Q: What does ML-r2SCAN+rVV10 give for the (112) facet of Hg₃Te₂S (Imm2, #44)?
A: The electron work function is 5.06 eV.

Task: estimate the ML-r2SCAN result for the (101) surface of HfAl (Pbcm).
Answer: electron work function 4.16 eV

Task: estimate the ML-r2SCAN result for the (110) surface of BaAg4Sn (F-43m).
Answer: electron work function 3.33 eV

Task: estimate the ML-r2SCAN+D4 result for the (101̄0) facet of GaTiTeSeSBr (P3̄m1, #164).
Answer: electron work function 5.52 eV

Task: estimate the ML-r2SCAN result for the (010) surface of Sr3ZnCo (Cmcm).
Answer: electron work function 2.60 eV

Task: estimate the ML-r2SCAN result for the (310) surface of Ag2AuIn (I4/mmm).
Answer: electron work function 4.37 eV

Task: estimate the ML-r2SCAN result for the (104) facet of Au₂Ge₃Al (P4/mmm, #123).
Answer: electron work function 4.58 eV

Q: What does ML-r2SCAN give for the (010) facet of Ga₂Ge (Pmna, #53)?
A: The electron work function is 4.59 eV.